Every entry in this file is a machine-learned estimate of what the listed functional would return, not a calculated or measured result. Some random noise has been added.

The association energy (energy released on pairing, with all species neutral) that estimated HSE06 assigns to a complex of a single Fe interstitial and an extra Ag atom between lattice sites at nearest-neighbour separation in germanium is about 1.2 eV.
For reference, the estimated HSE06 trap binding energy (last interstitial only, all species neutral, positive if trapped) for silicon containing a single Cu interstitial attached to the Ge3V cluster is 3.5 eV.
Evaluating the separation energy per unit area (after relaxation, impurity kept on the side that minimizes the energy) for the Sn(100)/ReB2(11-20) (rhenium diboride structure) junction incorporating F at a coverage of 0.58 ML (remark: this method has passed no lab check, and failed one on pairs that react) with estimated r2SCAN+rVV10 gives 1.4 J/m².
The table lists the estimated HSE06 pair binding energy (neutral charge states, negative if unbound) for one As atom in place of a host O atom immediately neighbouring an interstitial Ti atom in quartz-type GeO2 as 2.06 eV.
The short answer is that the estimated HSE06 defect binding energy (pair and separate parts all uncharged, positive means bound) for an interstitial Ag atom and Cu at an interstitial site in adjacent positions in the bulk 2H-WSe2 lattice is 0.5 eV.
Using estimated r2SCAN+rVV10, we find that the relaxed interfacial work of separation for a layer of Zn(0001) on a substrate of rutile-type SiO2(100) with 9.0 atoms/nm² of Al sandwiched between them (remark: this method failed a lab check: a work of adhesion's change between two substrates) is 0.3 J/m².
This section concerns a single N atom replacing S immediately neighbouring one F atom in place of a host S atom in bulk 2H-WS2, whose complex binding energy (sum of the two neutral formation energies minus that of the neutral pair) in estimated HSE06 is 1.6 eV.
For substitutional Zn on the Si site adjacent to a vacant Si site in SiGe, ordered as zinc blende (the real alloy is random), the pair stabilization energy (energy saved by combining two neutral defects into a neutral complex) expected from estimated HSE06 is 1.3 eV.
Estimated r2SCAN puts the work of separation (relaxed separated slabs minus the joined interface, per unit area, with the impurity on its preferred side) for Cu(111) on MnP-type NiGe(210) with 8.0e14 Cl atoms per square centimetre trapped beneath the film (remark: not checked against measurements) at 0.29 J/m2.
Method: estimated HSE06; property: neutral-pair binding energy; structure: a defect pair in SiGe (F-43m) with a single La atom replacing Si next to interstitial Na; value: 2.3 eV.
